At the ML-r2SCAN+rVV10 level, Si$_{23}$In$_{12.4}$O$_{64.6}$ glass (remark: a learned potential made the glass) shows a formation energy per atom (E$_{form}$) of -2.55 eV/atom. At the ML-r2SCAN level, KGe$_3$TaO$_9$ [No. 188] shows an electron band mass of 0.61 m0. According to ML-r2SCAN+U and HSE06, K$_2$FeNpO$_6$ [No. 225] has a static dielectric constant of 23.0. According to ML-r2SCAN, the V$_\text{O}^{0}$ defect in Y$_2$Ti$_4$ReCO$_{15}$ [No. 131] (O-rich chemical potentials) has a ΔE$_f$ of 3.68 eV. At the ML-r2SCAN level, Te$_{22.3}$Sr$_{13.5}$Y$_{5.1}$Ti$_{1.3}$O$_{37}$N$_{20.8}$ glass (remark: a learned potential made the glass) shows an estimated band gap including tail states of 2.13 eV. According to ML-r2SCAN+rVV10, the Ta$_2$Si(101)/Mg(0001) interface (remark: this method failed a lab check) has a reversible work per unit area to separate the interface into two free surfaces of 2.42 J/m². At the ML-r2SCAN+rVV10 level, Hf$_{24.8}$Pb$_{12.8}$O$_{62.4}$ glass (remark: a learned potential made the glass) shows a ρ of 8.96 g/cc. According to ML-HSE06, a (001)-oriented surface of MoO$_2$(NO$_3$)$_2$ [No. 14] (from the bulk band edges) has a valence band maximum below the vacuum level of 9.59 eV. At the ML-r2SCAN level, Os3Ir [P63/mmc] shows an average linear thermal expansion coefficient at room temperature of 5.2 10⁻⁶/K. According to ML-r2SCAN+rVV10 with HSE06 band edges, Pnma Cs2S(100) on Pnma MoO3(100) has a ΔE$_v$ (film relative to the substrate) of 2.52 eV. At the ML-r2SCAN+rVV10 level, monolayer HfS2 on ZrSiS shows an unrelaxed interfacial cleavage energy of 0.26 J/m². At the ML-r2SCAN+rVV10 with HSE06 band edges level, Cr$_2$O$_3$(0001) [R-3c] on top of SrMoO$_4$(001) [I4$_1$/a] shows a ΔE$_v$ (film relative to the substrate) of 2.11 eV. At the ML-r2SCAN level, YCu2GaP2 [P-3m1] shows a ΔH$_f$ of -0.62 eV/atom. At the ML-r2SCAN level, Y$_2$NiIrGa$_4$ [No. 38] shows a ΔH$_f$ of -0.76 eV/atom. At the ML-r2SCAN+rVV10 level, Nb$_2$SeSI$_4$ [No. 120] shows an estimated E$_{gap}$ of 0.85 eV. According to ML-r2SCAN, Zr5FeZn2 [Pbam] has a ħω_p of 2.28 eV. According to ML-r2SCAN, amorphous Ge90Ca10 oxynitride with 37% N (remark: a learned potential made the glass) has a formation energy per atom (ΔE$_f$) of -1.57 eV/atom. At the ML-HSE06 level, Rb$_5$CuAg$_2$P$_6$ [No. 14] (remark: without LO-TO splitting) shows an ω$_{max}$(Γ) of 478 cm⁻¹. According to ML-r2SCAN, Si$_{17.9}$Ga$_{14.6}$Ca$_{4.9}$O$_{62.6}$ glass (remark: a learned potential made the glass) has a zero-frequency dielectric constant of 7.22. At the ML-r2SCAN level, a (010)-oriented surface of RhSb$_2$ [No. 12] shows a work function φ of 4.69 eV. At the ML-PBEsol level, a (101)-oriented surface of Zr$_4$BN [No. 74] shows a work function φ of 4.23 eV. At the ML-r2SCAN level, a single aluminum impurity atom in Zr [No. 194] shows a solution energy referenced to the solute's elemental chemical potential of -0.83 eV. According to an ML model of a learned potential, amorphous Si53Mg24Sc23 oxide has a ρ of 2.75 g/cc. At the ML-r2SCAN and HSE06 level, La$_3$AlVSe$_7$ [No. 164] shows an ε$_{inf}$ of 6.80.